Learned estimates of DFT results for real and hypothetical materials (not simulated directly).

Formula  Space group  Theory  Predicted band gap [eV]
K2AlBr6  C2/m  ML-r2SCAN+U+rVV10  0.51